Estimated by a model fitted to DFT

Crystal & Symmetry & Case & Functional & Result \\
\hline
Si-I & - & complex of a Co atom at an interstitial site and a Fe_i interstitial & estimated HSE06 & binding energy (positive if they attract) (Co_i(+1) + Fe_i(0) → Co_i–Fe_i(+1)) 0.28 eV \\
monoclinic HfO2 & - & substitutional C on the O sublattice paired with a Cr interstitial & ML-HSE06 & binding energy, neutral complex from neutral partners 3.36 eV \\
sphalerite-type CdTe & - & Na_i defect immediately neighbouring F substituting for Te & surrogate HSE06 & binding energy of the complex formed via F_Te(-1) + Na_i(+1) → F_Te–Na_i(0) 0.7 eV \\
bixbyite In2O3 & Ia-3 & Mo_In-Te_O pair & ML-estimated HSE06 & pair binding energy for a Fermi level at the host's own trapped hole's level -3.74 eV \\
rhombohedral perovskite LaAlO3 & - & Mn on the La sublattice immediately neighbouring an extra C atom between lattice sites & estimated HSE06 & defect-pair binding energy for Mn_La(-1) + C_i(-1) → Mn_La–C_i(-2) 1.43 eV \\
β-Si3N4 & P63/m & Sn on Si's site next to Ta on Si's site & surrogate HSE06 & binding energy (positive if they attract) (between neutral defects) 0.16 eV \\
germanium & - & substitutional As on the Ge sublattice paired with interstitial Ni & estimated HSE06 & neutral binding energy -0.01 eV \\
SiGe, ordered as zinc blende (the real alloy is random) & - & B on Si's site next to S on Si's site & ML-HSE06 & defect-pair binding energy for B_Si(-1) + S_Si(+2) → B_Si–S_Si(+1) 0.55 eV \\
bixbyite Y2O3 & - & complex of a N_O substitution and sulfur at an oxygen site & estimated HSE06 & binding energy of the neutral pair 0.35 eV \\
B4 ZnO & - & Co at an interstitial site directly beside In at a site normally held by Zn & surrogate HSE06 & equilibrium binding energy at the conduction band's bottom -0.61 eV \\
diamond & - & 1NN complex of an interstitial Cr atom with the H_i defect & ML-predicted HSE06 & binding energy (Fermi level at the valence band's top) 0.03 eV \\
cuprite Cu2O & - & nearest-neighbor pair of interstitial Ni and a Ga_Cu substitution & surrogate HSE06 & binding energy with the Fermi level at the valence band's top -1.03 eV \\
wurtzite GaN & P63mc & Cl on N's site next to Fe on Ga's site & ML-estimated HSE06 & pair binding energy at total charge +2 0.13 eV \\
ZB InP & - & Ga on the P sublattice paired with Ba occupying one In site at nearest-neighbour distance & ML-estimated HSE06 & energy lowering upon pairing, Ba_In(0) + Ga_P(+1) → Ba_In–Ga_P(+1) 1.03 eV \\
α-Al2O3 & - & V_O vacancy next to an Al_i interstitial & ML-HSE06 & binding energy associated with v_O(0) + Al_i(+3) → v_O–Al_i(+3) 1.95 eV \\
4H-SiC & P63mc & Ga_C-V_C complex & ML-HSE06 & Fermi-level-dependent binding energy at the valence band's top 0.68 eV \\